Q: What does ML-r²SCAN+U give for Pr2O2Se (space group P-3m1)?
A: The vibrational Helmholtz free energy at 600 K is -114 meV/atom.

Task: estimate the ML-r²SCAN result for Ca2OS (space group R-3m).
Answer: vibrational Helmholtz free energy at 600 K -94 meV/atom

Q: What does ML-r²SCAN give for BiTeO4 (space group Cc)?
A: The vibrational Helmholtz free energy at 600 K is -74 meV/atom.

Task: estimate the ML-r²SCAN+rVV10 result for C6H4Ba2B2NiS (space group Pmma).
Answer: vibrational Helmholtz free energy at 600 K 56 meV/atom

Task: estimate the ML-r²SCAN+U result for Zn4S3OF4 (space group R32).
Answer: vibrational Helmholtz free energy at 600 K -110 meV/atom

Q: What does ML-r²SCAN+rVV10 give for SrZnS2 (space group P6_3mc)?
A: The vibrational Helmholtz free energy at 600 K is -154 meV/atom.

Q: What does ML-r²SCAN+rVV10 give for Rb2Ba3PuSnI14 (space group P-31c)?
A: The vibrational Helmholtz free energy at 600 K is -305 meV/atom.

Task: estimate the ML-r²SCAN result for Pu3C3Br2N6Cl (space group Cm).
Answer: vibrational Helmholtz free energy at 600 K -65 meV/atom

Q: What does ML-r²SCAN give for Sr5Ge2N4 (space group Cmce)?
A: The vibrational Helmholtz free energy at 600 K is -128 meV/atom.

Q: What does ML-r²SCAN give for Hf2ZrZn4Ni2O12 (space group Pnma)?
A: The vibrational Helmholtz free energy at 600 K is -60 meV/atom.

Task: estimate the ML-r²SCAN result for Li7SbO6 (space group P-3m1).
Answer: vibrational Helmholtz free energy at 600 K -7 meV/atom

Task: estimate the ML-r²SCAN result for ZrPtIn (space group P-62m).
Answer: vibrational Helmholtz free energy at 600 K -194 meV/atom

Q: What does ML-r²SCAN give for NiAs7Ir14Rh2 (space group P2/m)?
A: The vibrational Helmholtz free energy at 600 K is -167 meV/atom.

Q: What does ML-r²SCAN+rVV10 give for Gd2SbAs (space group P1)?
A: The vibrational Helmholtz free energy at 600 K is -206 meV/atom.

Q: What does ML-r²SCAN+rVV10 give for Sr2BaTe3 (space group P-3m1)?
A: The vibrational Helmholtz free energy at 600 K is -243 meV/atom.

Task: estimate the ML-r²SCAN+rVV10 result for BeMnTeSe (space group R3m).
Answer: vibrational Helmholtz free energy at 600 K -140 meV/atom

Task: estimate the ML-r²SCAN result for Ca3MgON2 (space group P4/mmm).
Answer: vibrational Helmholtz free energy at 600 K -62 meV/atom

Task: estimate the ML-r²SCAN result for Rb2Nb8O21 (space group C2/m).
Answer: vibrational Helmholtz free energy at 600 K -50 meV/atom

Task: estimate the ML-r²SCAN result for Lu2HfO5 (space group Cm).
Answer: vibrational Helmholtz free energy at 600 K -65 meV/atom

Task: estimate the ML-r²SCAN result for CdHVO3 (space group R-3).
Answer: vibrational Helmholtz free energy at 600 K -10 meV/atom

Q: What does ML-r²SCAN give for NaGaCr2O8 (space group C2/m)?
A: The vibrational Helmholtz free energy at 600 K is -39 meV/atom.

Task: estimate the ML-r²SCAN+U result for GdFeSbO6 (space group P312).
Answer: vibrational Helmholtz free energy at 600 K -47 meV/atom

Q: What does ML-r²SCAN+rVV10 give for BaY2S4 (space group Pnma)?
A: The vibrational Helmholtz free energy at 600 K is -144 meV/atom.

Q: What does ML-r²SCAN give for Y6WS12 (space group R-3)?
A: The vibrational Helmholtz free energy at 600 K is -134 meV/atom.